Every entry in this file is a machine-learned estimate of what the listed functional would return, not a calculated or measured result. Some random noise has been added.

Turning to the defect in silicon made by adding C at an interstitial site to the vacancy-centred P2V cluster, the surrogate HSE06 interstitial trapping energy (energy before capture minus energy after, neutral charge states throughout) amounts to 3.43 eV.
What does surrogate HSE06 give for the pairwise binding energy of a complex of Zr occupying one Ge site and Cl on the Ge sublattice at nearest-neighbour separation in Ge (remark: all defects neutral)? about 2.6 eV.
For silicon containing interstitial Li attached to a dopant-vacancy complex of composition Mg2V (remark: all defects neutral), we find the surrogate HSE06 interstitial trapping energy to be about 0.8 eV.
Next is one Fe atom in an interstitial position and Co on a host lattice site on neighbouring sites in Si, where surrogate HSE06 puts the binding energy (energy released when two neutral defects form a neutral pair) at 1.7 eV.
